Estimates, from a fitted model

Columns: ML-estimated phononic thermal conductivity [W/(m K)]; ML-estimated average atomic volume [Å³]; ML-estimated melting point [kelvin]; ML-estimated heat of formation [eV per atom]; ML-estimated thermal conductivity [W/mK]
YbMg2As2 (space group P-3m1): 3.97 23.1 1700 -1.1 3.57
NaCdP: 1.66 21.6 1100 -0.45 2.43
BaMnP$_{2}$: 4.11 23.5 1500 -0.9 3.29
YbFe$_{2}$Sb$_{2}$: 3.12 20.2 1300 -0.42 4.07
PdSb$_{2}$Te: 1.50 25.4 900 -0.32 11.5
SrAgN: 3.00 19.67 1300 -0.40 2.66
SSb: 0.97 25.5 870 -0.27 1.44
Zr5As2Si: 6.9 19.32 2300 -1.1 6.2